Estimates from a network trained on simulations for known or invented materials:

Task: estimate the ML-HSE06 result for Li on Zn's site in Ba2ZnSb2 (Ibam) (remark: further charges may be stable).
Answer: acceptor ionization energy (0/-1) 0.01 eV